To the reader: each result here is what a machine-learned model estimates the named functional would give, not a calculation or measurement. Some random noise has been added.

At the ML-predicted r2SCAN level, the solute segregation energy (energy with the dopant at its preferred interface site less that with it in the semiconductor) for an interface between NbPt2 (relaxed from COD 1523673) and Si(111) containing the N_Si substitutional defect (remark: an idealized interface) is about -2.3 eV.
With ML-predicted r2SCAN, the work of adhesion (energy per area to part the interface into relaxed surfaces, leaving the impurity where the energy is lower) for the Na(110)-on-ruthenium diboride-type OsB2(110) interface carrying C impurities at 9.0e14 cm⁻² (remark: not checked against measurements) is 0.98 J/m².
Note that the ML-predicted HSE06 neutral-pair binding energy for the Pd_i defect paired with B at a site normally held by Sr at nearest-neighbour distance in SrTiO3 (I4/mcm) is 2.24 eV.
[ML-predicted r2SCAN] The bulk-to-interface transfer energy (dopant energy at the best interface site minus that in the semiconductor) for F at an interstitial site at the Si(001) face beneath a layer of V2H (remark: an idealized interface) is -1.42 eV.
Entry for substitutional Li on the Ge site paired with an extra S atom between lattice sites at nearest-neighbour distance in Ge (Fd-3m): ML-predicted HSE06 binding energy (cost of moving the two defects far apart, all species neutral) = 2.1 eV.
At the ML-predicted r2SCAN+rVV10 level, the interfacial work of separation for Au(111) on TiSi2(001) (C49 structure) with S at 1.00 monolayer coverage where the two meet (remark: this method has passed no lab check, and failed one on pairs that react) is about 0.68 J/m².
The ML-predicted r2SCAN+rVV10 prediction for the relaxed separation work of Al3Sc(111) bonded to ZrC(001) (rock salt structure) with 1.3e15 F atoms per square centimetre in between (remark: this method has passed no lab check, and failed one on pairs that react) is 1.3 J/m².
The ML-predicted r2SCAN value of the interfacial segregation energy (energy at the preferred interface site, taking the semiconductor interior as zero) for Sb on the Ge sublattice in the interfacial region of PdSi/Ge(111) (remark: an idealized interface) is -1.2 eV.
The entry for amorphous Sc0.6La0.4O1.5 on Si(001) with Ge occupying one Si site at the interface (remark: an idealized interface; a learned potential made the glass) records the ML-predicted r2SCAN minimum segregation energy (interface minus semiconductor interior, at the most favourable site) as about 0.4 eV.
ML-predicted r2SCAN | Cd on Si(111) with an interstitial Ti atom at the interface (remark: an idealized interface) | interfacial segregation energy | -0.9 eV
If you need the interface segregation energy for the C_i defect at the interface between LuSi (CrB type) and SiGe(001) (remark: an idealized interface), ML-predicted r2SCAN gives -2.3 eV.
This section concerns rock salt-type TiN(001) coated with Ag(001), with 6.2e14 atoms/cm² of Cl at the boundary (remark: this method has passed no lab check, and failed one on pairs that react), whose relaxed adhesion energy (work per area to split the interface, minimized over which surface keeps the impurity) in ML-predicted r2SCAN+rVV10 is 1.2 J/m².
